Surrogate-model predictions

compound & method & remark & interface separation energy [J/m^2] \\
\hline
tetragonal Nb₅Si₃ (110) on a cubic SrTl (111) substrate & ML-r2SCAN+rVV10 & - & 2.13 \\
hexagonal AuSn (101̄0) on a cubic SrS (100) substrate & ML-r2SCAN+rVV10 & this method failed a lab check: work of separation & 0.68 \\
P63/m PrBr3(10-10) on Fd-3m C(111) & ML-r2SCAN+rVV10 & - & 0.37 \\
orthorhombic CrB (111) on a rhombohedral YOF (0001) substrate & ML-r2SCAN+rVV10 & this method failed a lab check: work of separation & 0.53 \\